CdInPS (space group R3m), F incorporated on the S sublattice (F(S))
functional: ML-HSE06
remark: further charges may be stable
(+/0) thermodynamic transition level above the valence band edge: 1.52 eV

Sn(OH)Br (space group I-4), Sn self-interstitial (Sn(i))
functional: ML-DD-RSH-CAM
remark: further charges may be stable
(+/0) thermodynamic transition level above the valence band edge: 2.54 eV

AgCuCdSiTe4 (space group I-4), F incorporated on the Te sublattice (F(Te))
functional: ML-HSE06
remark: further charges may be stable
(+/0) thermodynamic transition level above the valence band edge: 1.13 eV

InAlAs2 (space group R3m), Cr incorporated on the Al sublattice (Cr(Al))
functional: ML-r2SCAN+rVV10 with HSE06 band edges
remark: further charges may be stable
(+/0) thermodynamic transition level above the valence band edge: 0.16 eV

P2O3(SeO4)2 (space group C2/c), Mg incorporated on the P sublattice (Mg(P))
functional: ML-r2SCAN with HSE06 band edges
remark: further charges may be stable
(+/0) thermodynamic transition level above the valence band edge: 1.14 eV

CuInSe2 (space group I-42d), In vacancy
functional: ML-HSE06
remark: further charges may be stable
(+/0) thermodynamic transition level above the valence band edge: 0.16 eV

orthorhombic AgTiVO5 (space group Pmn21), terbium-for-silver substitution
functional: ML-r2SCAN with HSE06 band edges
remark: further charges may be stable; 4f levels left out
(+/0) thermodynamic transition level above the valence band edge: 2.72 eV

CdBe3O4 (space group P-43m), In incorporated on the Cd sublattice (In(Cd))
functional: ML-HSE06
remark: further charges may be stable
(+/0) thermodynamic transition level above the valence band edge: 4.11 eV

Cu2MgSiS4 (space group I-42m), S on the Si site (S(Si))
functional: ML-DD-RSH-CAM
remark: further charges may be stable
(+/0) thermodynamic transition level above the valence band edge: 1.17 eV

CuAlO2 (copper(I) aluminate) (space group R-3m), Ge incorporated on the Al sublattice (Ge(Al))
functional: ML-DD-RSH-CAM
remark: further charges may be stable
(+/0) thermodynamic transition level above the valence band edge: 3.46 eV

BaGaF5 (space group P212121), Cd on Ga's site
functional: ML-r2SCAN with HSE06 band edges
remark: further charges may be stable
(+/0) thermodynamic transition level above the valence band edge: 1.66 eV

Rb2AgNbS4 (space group Fddd), H in an interstitial position (H(i))
functional: ML-r2SCAN+rVV10 with HSE06 band edges
remark: further charges may be stable
(+/0) thermodynamic transition level above the valence band edge: 1.76 eV